Calculated results with some random noise added

| crystal | symmetry | system | theory | remark | pair binding energy (energy cost of separating the pair) for neutral pair from neutral constituents [eV] |
|---|---|---|---|---|---|
| monoclinic HfO2 | P21/c | pair made of Sr replacing Hf and Ta replacing Hf | approximate HSE06 | the host may rearrange around Sr_Hf(0) | 3.7 |